Estimated by a model fitted to DFT

ML-HSE06 predicts that substitutional N on the O site paired with one K atom in an interstitial position at nearest-neighbour distance in ferroelectric orthorhombic HfO2 has a charge-neutral pair binding energy of 4.16 eV. estimated HSE06 gives Zr hopping via vacancies in SiC (F-43m) (3C, on Si's site, paired with a vacancy of Si, charge +1) a migration barrier of 6.3 eV.